Estimates, from a fitted model

Columns: ML-estimated volume per atom [Å³ per atom]; ML-estimated ΔH_f [eV/at.]; ML-estimated bulk modulus [GPa]
LaNaGeS4 = 24, -1.46, 33
Pr8B7I7 = 25, -1.04, 45
H8MoO4N2 = 9.4, -0.89, 19
Ag2Cl2GeN2O6 = 15.9, -0.52, 21
Bi3SnLi5 = 23, -0.46, 33
TbCaH3SO7 = 10.7, -2.29, 71
PdH8N2F4 = 8.6, -1.08, 26
SnP2O4 = 15.4, -1.89, 23
BH4Sn3IN2 = 18.3, -0.34, 22
As2H4Ni2O9 (P2_1/c, #14) = 9.9, -1.31, 69
Nb2PrSr3O9 = 14.5, -3.31, 130
Dy2CsBr5 = 34, -2.05, 19
Nd3Si2Se8I = 26, -1.44, 45
AuAgBr4 = 29, -0.31, 19
Ta2NdRbO7 (P4/mmm, #123) = 14.9, -3.18, 90
ordered Rb0.5Li0.5BrO3 = 16.0, -0.75, 21